Estimates, from a fitted model

ML-estimated enthalpy of formation ΔH_f [eV/atom]:
U0.68Ti2.32O6 | -3.38
ScU2 | -0.06
UFeAs2P | -0.71
CaUO4 | -3.44
Th6Hf23 | -0.07
AmI3 | -1.48
UAg4O5 | -1.42
ThW2O8 (Pbca) | -2.68